## junction between Sr0.5Ca0.5TiO3 and SrSn0.25Ti0.75O3, pseudomorphic on Sr0.5Ca0.5Zr0.25Ti0.75O3(001)
an ML model of a dielectric-dependent hybrid+SOC results
remark: this method failed a lab check
conduction band lineup (SrSn0.25Ti0.75O3 measured from Sr0.5Ca0.5TiO3): -0.03 eV

## Sr3Sn4GeBiPd5Rh2 (Pmn2_1, #31)
ML-r²SCAN results
bulk modulus K: 86 GPa

## Te3Se2Br5Cl5 (P2_1, #4), at 300 K
ML-r2SCAN+rVV10 results
isotopically pure lattice thermal conductivity: 0.38 W m⁻¹ K⁻¹

## Ag3In2Ti27N17 (P4mm, #99)
ML-r²SCAN results
estimated electronic band gap: 0.00 eV

## InPtMo (P-62m, #189)
ML-r²SCAN results
remark: without LO-TO splitting
highest Γ-point phonon frequency: 215 1/cm

## ReB2 on AlGaN2(10-10)
ML-r2SCAN with HSE06 band edges results
remark: this method failed a lab check
n-type barrier height: 1.47 eV

## HfRh on GaN(000-1)
ML-r2SCAN with HSE06 band edges results
remark: this method failed a lab check
n-type barrier height: 0.75 eV

## Li4(O2)3 (Fdd2)
ML-r²SCAN results
bulk modulus K: 54 GPa

## P63mc ZnO(10-10) on P63/mmc Ru(10-10)
ML-r2SCAN+rVV10 results
remark: this method failed a lab check
work of separation: 2.45 J m-2

## LiK2Sb (P6_3/mmc, #194)
ML-r2SCAN+rVV10 results
hole effective mass m_p*: 2.07 m_e

## PrPaGe4IrRh(10-10) surface (P6_3/mmc, #194)
ML-r²SCAN results
work function Φ: 3.92 eV

## Cu2AlY2Si3(011) surface (Pmmm, #47)
ML-RPBE results
RPBE ΔE_ads(*N): -0.75 eV

## HfSiS/ML PtSe2 contact
ML-r2SCAN+rVV10 with HSE06 band edges results
remark: this method failed a lab check
n-type barrier height: 0.76 eV

## C5H4CaN2O5 (P2_1/c, #14)
ML-r2SCAN+rVV10 results
bulk modulus K: 36.6 GPa

## Rb3ZrI7 (P4/mbm), (110) surface, from the bulk band edges
ML-r²SCAN results
E_vac − E_VBM: 5.49 eV

## Pt7Cu on c-BN(001)
ML-r²SCAN results
interface energy per unit area: 4.02 J m-2